Estimated by a model fitted to DFT

| Crystal | Functional | Remark | Work of separation [J/m²] |
|---|---|---|---|
| Pm-3m TbMg(100) on Pnnm PtGe2(110) | estimated r2SCAN+rVV10 | - | 2.92 |
| hexagonal Ti2AlC(0001) on cubic CaF2(110) | estimated r2SCAN+rVV10 | this method failed a lab check: work of separation | 0.92 |
| cubic YZn(100) on palmierite-type Ba3V2O8(0001) | estimated r2SCAN+rVV10 | this method failed a lab check: work of separation | 0.57 |
| cubic Ca(111) on cubic PtSn2(111) | estimated r2SCAN+rVV10 | - | 1.81 |
| Pb(111)–In2O3(11−20) (corundum type) interface | estimated r2SCAN+rVV10 | this method failed a lab check: a work of adhesion's change between two substrates | 0.78 |
| α-Al(100) on cubic Lu2Ti2O7(100) | estimated r2SCAN+rVV10 | this method failed a lab check: work of separation | 1.33 |
| cubic Ba3SnO(110) on rhombohedral Sb2Te3(0001) | estimated r2SCAN+rVV10 | this method failed a lab check: work of separation | 0.82 |
| tetragonal BaMoO4(101) on cubic Cu3VS4(100) | estimated r2SCAN+rVV10 | - | 0.75 |
| α-Al(100) on orthorhombic PdSi(101) | estimated r2SCAN+rVV10 | - | 2.32 |
| P-3m1 ZrTe2(0001) on I41/amd CaCrO4(101) | estimated r2SCAN+rVV10 | this method failed a lab check: work of separation | 0.29 |
| Pnma LaAsTe(001) on P-3m1 Ag2BaS2(0001) | estimated r2SCAN+rVV10 | - | 1.03 |
| corundum-type Cr2O3(01-12) on foordite SnNb2O6(100) | estimated r2SCAN+rVV10 | - | 0.82 |
| orthorhombic HfSi2(021) on cubic Ge(110) | estimated r2SCAN+rVV10 | this method failed a lab check: work of separation | 1.82 |
| cubic Ir(110) on hexagonal LiPd(10-11) | estimated r2SCAN+rVV10 | - | 3.62 |
| tetragonal Zr2Ni(110) on α-Th(111) | estimated r2SCAN+rVV10 | - | 2.73 |
| R-3c Ni3C(10-14) on Cmce P(010) | estimated r2SCAN+rVV10 | this method failed a lab check: work of separation | 3.14 |
| Cu(111)–MnP-type PdSi(111) interface | estimated r2SCAN+rVV10 | this method has passed no lab check, and failed one on pairs that react | 2.66 |
| stannite-type Ag2ZnSnS4(001) on orthorhombic antiperovskite Ba3GeO(010) | estimated r2SCAN+rVV10 | - | 1.06 |
| P6/mmm LaGa2(0001) on P21/c MoO2(100) | estimated r2SCAN+rVV10 | - | 2.6 |
| Im-3m W(100) on P42/mnm RuO2(110) | estimated r2SCAN+rVV10 | - | 5.27 |
| cubic Ir(110) on half-Heusler TmNiSb(110) | estimated r2SCAN+rVV10 | this method failed a lab check: work of separation | 3.71 |
| tetragonal AgTcO4(001) on orthorhombic CdP2(100) | estimated r2SCAN+rVV10 | - | 0.68 |
| I4/mmm MoSi2(110) on R32 Ni3S2(21-31) | estimated r2SCAN+rVV10 | - | 2.02 |
| cubic MgAl2O4(110) on orthorhombic Sr2SnS4(100) | estimated r2SCAN+rVV10 | - | 0.66 |
| Fd-3m LaMg2(100) on Pnma Cr3C2(001) | estimated r2SCAN+rVV10 | - | 2.63 |
| Fm-3m InTe(100) on Pm-3m ScF3(110) | estimated r2SCAN+rVV10 | this method failed a lab check: work of separation | 0.29 |
| Fd-3m LaMg2(100) on R-3m HgIn(10-14) | estimated r2SCAN+rVV10 | - | 2.32 |
| Fe(110) on NbSi2(0001) (C40 structure) | estimated r2SCAN+rVV10 | this method has passed no lab check, and failed one on pairs that react | 4.5 |
| orthorhombic AuSn4(010) on cubic RuSi(100) | estimated r2SCAN+rVV10 | this method failed a lab check: work of separation | 2.24 |
| cuprite Cu2O(111) on trigonal HfS2(0001) | estimated r2SCAN+rVV10 | - | 0.74 |
| P-3m1 TiSe2(0001) on I4/mmm Ba2PbO4(112) | estimated r2SCAN+rVV10 | this method failed a lab check: work of separation | 0.37 |
| tetragonal MoO2(100) on monoclinic TaON(100) | estimated r2SCAN+rVV10 | this method failed a lab check: work of separation | 3.16 |